# Approximate values from a learned model for real and hypothetical materials

Ag2AsAlZn4 in P-3m1; ML-r2SCAN; CIELAB lightness 84.9